The numbers that follow are not calculations or measurements: all are machine-learned estimates of what the specified method would give. Some random noise has been added.

For Se occupying one Si site at the junction of Mg and Si(110) (remark: an idealized interface), we find the ML-estimated r2SCAN interface segregation energy to be -2.08 eV.
The short answer is that the ML-estimated r2SCAN interface segregation energy (referenced to the dopant inside the semiconductor, negative if the best interface site attracts it) for C occupying one Ge site at the Ru2Si (Co2Si type)/Ge(111) interface (remark: an idealized interface) is -0.4 eV.
In the case of interstitial S at the interface of Re (hcp) on Ge(001) (remark: an idealized interface), the bulk-to-interface transfer energy (dopant energy at the best interface site minus that in the semiconductor) from ML-estimated r2SCAN is -2.4 eV.
Estimated bulk-to-interface segregation energy for N at a site normally held by Si at the junction of amorphous Al2O3 and Si(001) (remark: an idealized interface; a learned potential made the glass) (ML-estimated r2SCAN): about -1.4 eV.
Question: For the Se_Si substitutional defect at the amorphous Sc0.9Hf0.1O1.55/Si(001) interface (remark: an idealized interface; a learned potential made the glass), what is the interface segregation energy in ML-estimated r2SCAN? Answer: -1.26 eV.
The table lists the ML-estimated r2SCAN interface segregation energy for a single H interstitial at an interface site in the Sr (fcc)/Si(001) stack (remark: an idealized interface) as about -1.6 eV.
As for an interface between Mo and Si(111) containing the H interstitial (remark: an idealized interface), the segregation energy (negative when the best interface site is more stable than a site inside the semiconductor) with ML-estimated r2SCAN comes out at -2.1 eV.
Here the best-site segregation energy (interface minus semiconductor interior) for Al at an interstitial site where Nb6C5 meets Si(111) (remark: an idealized interface) is given by ML-estimated r2SCAN as -2.9 eV.
Turning to Sb on a host lattice site where Bi (arsenic type) meets Ge(111) (remark: an idealized interface), the ML-estimated r2SCAN segregation energy (negative when the best interface site is more stable than a site inside the semiconductor) amounts to -0.81 eV.
Based on ML-estimated r2SCAN, the bulk-to-interface segregation energy for an extra Mo atom between lattice sites at the Si(001) face beneath a layer of Eu (bcc) (remark: an idealized interface) is estimated at -5.71 eV.
The ML-estimated r2SCAN number for the best-site segregation energy (interface minus semiconductor interior) of substitutional Be at the junction of Rh2Ge (Co2Si type) and Si(001) (remark: an idealized interface) is about -1.8 eV.
